Approximate values from a learned model for real and hypothetical materials:

Calculations on a-La0.6B0.4O1.5 on 4H-SiC with ML-r²SCAN with hybrid band edges (remark: a learned potential made the glass; this method failed a lab check) yield an electron tunneling barrier of 1.08 eV. With ML-r²SCAN+rVV10, we obtain for a (110)-oriented orthorhombic AlInSeS2 surface in Cmc2_1 an ionization potential of 6.49 eV.